At the ML-DFT-r2SCAN level, the yttrium cobalt antimonide YCoSb6 (P4/mmm) shows a shear modulus of elasticity of 23.4 GPa.

According to ML-r²SCAN+U, the nickel manganese vanadium oxide Ni3Mn3V4O16 (C2) has a shear modulus of elasticity of 50 GPa.

At the ML-r²SCAN+rVV10 level, HgZnSe2 (Ibam) shows a shear modulus of elasticity of 14.9 GPa.

At the ML-DFT-r2SCAN level, Cu6 Mg3 Os3 Pt4 Si8 Ti9 (Pm) shows a shear modulus of elasticity of 81 GPa.

According to ML-r²SCAN+rVV10, ZnInSbSe (R3m) has a shear modulus of elasticity of 21.6 GPa.

At the ML-DFT-r2SCAN level, the zirconium vanadium nitride Zr3VN4 (Cmmm) shows a shear modulus of elasticity of 162 GPa.

According to ML-DFT-r2SCAN, the Sc-Ti-V-Ru compound ScTiVRu (P2_1/m) has a shear modulus of elasticity of 60 GPa.

At the ML-DFT-r2SCAN level, YNb6Sn6 (Immm) shows a shear modulus of elasticity of 79 GPa.

According to ML-DFT-r2SCAN, Sr2HfS4 (Pbca) has a shear modulus of elasticity of 28.6 GPa.

At the ML-r²SCAN+U level, the sodium iron ruthenium oxide Na4FeRuO6 (C2) shows a shear modulus of elasticity of 65 GPa.

At the ML-DFT-r2SCAN level, the lutetium indium tungsten oxide LuInWO6 (Pna2_1) shows a shear modulus of elasticity of 78 GPa.

At the ML-DFT-HSE06 level, CsBiNb2O7 (Pmc21) shows a shear modulus of elasticity of 38.3 GPa.